- a-(SrO)0.648(SiO2)0.253(Y2O3)0.099: an ML model of a learned potential density 4.19 g/cm³